- Tl in Ni at 850 K: ML-r2SCAN free energy of segregation to grain boundaries -0.96 eV
- molybdenum dioxide (100) [P4_2/mnm] on a germanium telluride (110) [Fm-3m] substrate: ML-r2SCAN+rVV10 with HSE06 band edges (remark: this method failed a lab check) electron barrier 0.53 eV
- MgCd2Se2S in Cmc2_1, In substituting for Cd: ML-HSE06 (remark: further charges may be stable) transition level above valence band (+1/0) 2.45 eV
- LaPt5/zinc oxide (000-1): ML-r2SCAN with HSE06 band edges (remark: this method failed a lab check) electron barrier 0.42 eV
- AlTi4Si3Se4 in P-42m, neutral Se vacancy, Se-rich: ML-r2SCAN defect formation energy 3.34 eV
- Sc2Cu4Ga3Al in P-4m2, (114) surface: ML-r2SCAN adsorption energy of F by r2SCAN -2.09 eV
- tin dioxide (110) [P4_2/mnm] with a bismuth oxybromide (001) [P4/nmm] overlayer, lattice match 2: ML-r2SCAN+rVV10 (remark: this method failed a lab check) work of separation 0.31 J/m²
- Ti3Co2Zn(113) in P4/mmm: ML-r2SCAN surface energy 2.29 J/m2
- Pb4SiTeCa4 in R3m: ML-HSE06 with spin-orbit coupling where it matters, averaged at 300 K, over all directions mean hole mass in HSE06 0.263 mₑ
- Mn in P4_132, isolated Al impurity: ML-r2SCAN heat of solution from its element -0.66 eV
- Zr8Ti4Bi4As5 in Pnma: ML-r2SCAN plasma frequency 1.74 eV
- Ti3O3N2 in Cmcm, at 300 K: ML-r2SCAN isotopically pure lattice thermal conductivity 9.9 W/(m K)
- non-crystalline B2O3–SiO2–La2O3 (42.1 mol% B2O3, 41.3 mol% SiO2, 16.7 mol% La2O3): ML-r2SCAN (remark: a learned potential made the glass) static dielectric constant 7.9
- Na5Mn2GaF12 in P-1: ML-r2SCAN+U (remark: without LO-TO splitting) top optical phonon 538 cm-1
- La0.5Bi0.5AlO3/lanthanum scandate interface (substrate: LaLuO3(001)): an ML model of a dielectric-dependent hybrid + spin-orbit coupling (remark: this method failed a lab check) electron barrier from the first layer into the second 1.96 eV
- RbBa4Mn3Zn6As9 in P4/nmm: ML-HSE06 predicted band gap 0.43 eV